Approximate values from a learned model for materials that may not exist.

Formula & Space group & Method & Result \\
\hline
yttrium(III) sulfide & P2/m, No. 10 & ML-r²SCAN, quasi-harmonic to first order & r2SCAN-calculated average linear thermal expansivity at T = 300 K 9.6 ppm/°C \\
KRb3Li11Cu3P6 & Pm-3m & ML-r²SCAN+rVV10, quasi-harmonic to first order & r2SCAN-calculated average linear thermal expansivity at T = 300 K 29.4 ppm/°C \\
Hf6RuBi2 & P-62m & ML-r²SCAN, quasi-harmonic to first order & r2SCAN-calculated average linear thermal expansivity at T = 300 K 9.2 ppm/°C \\
C$_9$H$_{12}$N$_4$O & P2$_1$, No. 4 & ML-r²SCAN, quasi-harmonic to first order & r2SCAN-calculated average linear thermal expansivity at T = 300 K 23.7 ppm/°C \\
MgRb$_2$O$_4$ & I4$_1$/a, No. 88 & ML-r²SCAN+U & average linear thermal expansivity at T = 300 K 23.8 ppm/°C \\
LuMoO$_4$ & P2/c, No. 13 & ML-r²SCAN+U & average linear thermal expansivity at T = 300 K 7.5 ppm/°C \\
MnTi2C3 & P-3m1 & ML-r²SCAN, quasi-harmonic to first order & r2SCAN-calculated average linear thermal expansivity at T = 300 K 6.8 ppm/°C \\
MgTi$_4$Se$_8$ & R$\bar{3}$m, No. 166 & ML-r²SCAN, quasi-harmonic to first order & r2SCAN-calculated average linear thermal expansivity at T = 300 K 16.6 ppm/°C \\
ScMg$_2$Au$_3$ & P$\bar{3}$m1, No. 164 & ML-DFT-r2SCAN & average linear thermal expansivity at T = 300 K 16.9 ppm/°C \\
Ti4Ge3N & Pm-3m & ML-DFT-r2SCAN & average linear thermal expansivity at T = 300 K 10.7 ppm/°C \\
Ga2(SeO4)3 & R-3 & ML-DFT-r2SCAN & average linear thermal expansivity at T = 300 K 8.6 ppm/°C \\
YGaP$_3$Ir & Cm, No. 8 & ML-r²SCAN, quasi-harmonic to first order & r2SCAN-calculated average linear thermal expansivity at T = 300 K 7.2 ppm/°C \\
Be$_5$Al$_6$O$_{14}$ & P2$_1$, No. 4 & ML-r²SCAN, quasi-harmonic to first order & r2SCAN-calculated average linear thermal expansivity at T = 300 K 4.8 ppm/°C \\
BaGa$_2$Ge$_2$ & P$\bar{3}$m1, No. 164 & ML-DFT-r2SCAN & average linear thermal expansivity at T = 300 K 14.0 ppm/°C \\
Sr$_4$Sm$_2$Ru$_{12}$O$_{31}$ & I4$_1$22, No. 98 & ML-r²SCAN, quasi-harmonic to first order & r2SCAN-calculated average linear thermal expansivity at T = 300 K 6.2 ppm/°C \\
Li$_4$LaB & P$\bar{6}$2m, No. 189 & ML-DFT-r2SCAN & average linear thermal expansivity at T = 300 K 25.4 ppm/°C \\